Note: every value here is a machine-learned estimate of the named method's result; none was calculated or measured. Some random noise has been added.

At the ML-HSE06 level, the binding energy (positive if they attract) (between neutral defects) for the tungsten-beryllium pair (W<sub>i</sub>–Be<sub>Ge</sub>) in zinc-blende SiGe (F-43m, cubic, ordered alloy) is 1.6 eV.
Using ML-HSE06, we find that the binding energy (positive if they attract) (between neutral defects) for a H-on-Si substitution next to an interstitial Co atom in zinc-blende Si0.5Ge0.5 (ordered alloy phase) is about 2.4 eV.
Within the ML-HSE06 approximation, the interstitial trapping energy for an extra N atom between lattice sites trapped by the dopant-decorated vacancy Te4V in diamond cubic Si (Fd-3m) (remark: all defects neutral) takes the value 0.8 eV.
If you need the cluster binding energy (isolated neutral vacancy and dopants minus the neutral cluster) for a vacancy decorated with two N and two B on adjacent substitutional sites in α-Ge, ML-HSE06 gives 3.9 eV.
